Estimated by a model fitted to DFT

[surrogate r²SCAN+rVV10] Cmcm TiSi2(010) on P-6m2 NbN(10-11): work of separation W_sep = 3.58 J m-2
[surrogate r²SCAN+rVV10] hexagonal AuSn(0001)/hexagonal La(0001): work of separation W_sep = 3.26 J m-2
[surrogate r²SCAN+rVV10] cubic SrMnO3(100)/cubic MgSe(100): work of separation W_sep = 1.83 J m-2
[surrogate r²SCAN+rVV10] α-MoB(001)/cubic PbSe(111) (remark: this method failed a lab check: work of separation): work of separation W_sep = 0.77 J m-2
[surrogate r²SCAN+rVV10] La(001) on Sc2Si2O7(110) (thortveitite structure) (remark: this method failed a lab check: a work of adhesion's change between two substrates): work of separation W_sep = 1 J m-2
[surrogate r²SCAN+rVV10] cubic ScF3(110)/tetragonal PrOCl(001): work of separation W_sep = 0.68 J m-2
[surrogate r²SCAN+rVV10] cubic AuZn(110)/fcc Au(100): work of separation W_sep = 2.44 J m-2
[surrogate r²SCAN+rVV10] trigonal SiTe2(10-10)/rhombohedral NaInS2(10-11) (remark: this method failed a lab check: work of separation): work of separation W_sep = 0.26 J m-2
[surrogate r²SCAN+rVV10] Im-3m Li(100) on I41/a HfGeO4(001) (remark: this method failed a lab check: work of separation): work of separation W_sep = 2.51 J m-2
[surrogate r²SCAN+rVV10] Pm-3m NiAl(110) on Fddd Sc2Te3(001) (remark: this method failed a lab check: work of separation): work of separation W_sep = 1.17 J m-2
[surrogate r²SCAN+rVV10] trigonal V6C5(0001)/α-Pa(101): work of separation W_sep = 4.75 J m-2
[surrogate r²SCAN+rVV10] tetragonal V5Si3(101)/orthorhombic W2C(010): work of separation W_sep = 5.76 J m-2
[surrogate r²SCAN+rVV10] cubic LuMg(110)/monoclinic Pd7Se2(001): work of separation W_sep = 3.85 J m-2
[surrogate r²SCAN+rVV10] Fm-3m Au(111) on Pm-3m Pd3Sn(110): work of separation W_sep = 2.53 J m-2
[surrogate r²SCAN+rVV10] fcc Co(111)/cubic FeNi3(111): work of separation W_sep = 5.23 J m-2
[surrogate r²SCAN+rVV10] trigonal Ag2BaS2(10-11)/cubic BP(110): work of separation W_sep = 0.58 J m-2